Surrogate-model predictions

Formula & Symmetry & Case & Functional & Result \\
\hline
2H-WSe2 & P63/mmc & Si-on-Se substitution paired with a single As atom replacing Se at nearest-neighbour distance & estimated HSE06 & complex binding energy for total charge -2 -0.2 eV \\
polar orthorhombic HfO2 & - & first-neighbour pair formed by the Sn_Hf substitutional defect and Ag occupying one Hf site & ML-HSE06 & charge-conserving binding energy for Ag_Hf(-1) + Sn_Hf(0) → Ag_Hf–Sn_Hf(-1) 0.3 eV \\
diamond-cubic Ge & - & complex of bismuth replacing a germanium atom and tellurium in place of one germanium atom & estimated HSE06 & charge-conserving binding energy for Bi_Ge(+1) + Te_Ge(+2) → Bi_Ge–Te_Ge(+3) -0.69 eV \\
α-quartz SiO2 & - & substitutional Sr on the Si site in the first coordination shell of one F atom in place of a host O atom & ML-predicted HSE06 & charge-conserving binding energy for F_O(+1) + Sr_Si(0) → F_O–Sr_Si(+1) 2.49 eV \\
3C-SiC & F-43m & interstitial K atom with the Be_i defect as its nearest neighbour & surrogate HSE06 & E_B (neutral) 0.43 eV \\
α-Al2O3 & R-3c & Li_i interstitial beside substitutional Zn on the Al sublattice & estimated HSE06 & neutral binding energy 7.76 eV \\
wurtzite GaN & P63mc & Ge occupying one Ga site and the Li_i defect on neighbouring sites & ML-predicted HSE06 & Fermi-level-dependent binding energy at mid-gap -0.48 eV \\
rutile SnO2 & - & vacant O site beside substitutional P on the Sn sublattice & surrogate HSE06 & energy released by the reaction P_Sn(+1) + v_O(+2) → P_Sn–v_O(+3) 0.19 eV \\
β-Ga2O3 & - & nearest-neighbor pair of substitutional Zn on the Ga sublattice and K at a Ga site & ML-estimated HSE06 & binding energy at E_F = the host's own trapped hole's level 0.25 eV \\
silicon & - & Pd on Si's site next to a vacancy of Si & estimated HSE06 & binding energy of the -1 complex 3.07 eV \\
c-In2O3 & - & sulfur at an oxygen site beside germanium replacing an indium atom & ML-predicted HSE06 & complex binding energy with E_F at the conduction band's bottom 0.36 eV \\
zinc-blende GaAs & - & complex of calcium substituting for gallium and sodium substituting for gallium & ML-predicted HSE06 & complex binding energy, Ca_Ga(-1) + Na_Ga(0) → Ca_Ga–Na_Ga(-1) 0.23 eV \\
A-type La2O3 & - & Ga at an O site paired with a F interstitial & ML-estimated HSE06 & association energy for Ga_O(-2) + F_i(-1) → Ga_O–F_i(-3) 0.3 eV \\
InGaZnO4 & P2/m & Mg_In-Na_i pair, an ordered alloy & ML-HSE06 & association energy for Mg_In(-1) + Na_i(+1) → Mg_In–Na_i(0) 0.56 eV \\
anatase (TiO2) & - & one C atom in place of a host Ti atom and interstitial Cr side by side & ML-estimated HSE06 & fixed-charge binding energy for C_Ti(0) + Cr_i(+2) → C_Ti–Cr_i(+2) 1.39 eV \\
zinc-blende BN & - & nearest-neighbour pair of the Na interstitial and C at an interstitial site & surrogate HSE06 & complex binding energy for total charge 0 2.13 eV \\